CuCd2MnS4 (I-42m) by ML-HSE => predicted bandgap energy 0.00 eV
K4CaMn3F12 (Im-3m) by ML-HSE => predicted bandgap energy 4.96 eV
triclinic Ti<sub>4</sub>In<sub>4</sub>As<sub>4</sub>O<sub>17</sub> (P-1, #2) by ML-DD-r²SCANH => predicted bandgap energy 2.84 eV
cubic MnPdF<sub>6</sub> (Fm-3m, #225) by ML-DD-RSH-CAM with spin-orbit coupling => predicted bandgap energy 3.62 eV
cubic RbBaZrNbO<sub>6</sub> (F-43m, #216) by ML-HSE => predicted bandgap energy 3.70 eV
monoclinic BaFe<sub>2</sub>TiN<sub>2</sub> (P2<sub>1</sub>/m, #11) by ML-HSE => predicted bandgap energy 0.00 eV
monoclinic Cs<sub>2</sub>AgGdBr<sub>6</sub> (Cm, #8) by ML-HSE => predicted bandgap energy 4.35 eV
tetragonal ScInHfS<sub>5</sub> (I4<sub>1</sub>md, #109) by ML-HSE => predicted bandgap energy 1.75 eV
NaVN2 (Pna21) by ML-HSE => predicted bandgap energy 2.27 eV
KLaBiSb3O11 (P23) by ML-HSE => predicted bandgap energy 3.01 eV
tetragonal Si<sub>35</sub>C<sub>37</sub> (P-4m2, #115) by ML-HSE => predicted bandgap energy 2.14 eV
ThTi12SiOsO4 (F-43m) by ML-HSE => predicted bandgap energy 0.00 eV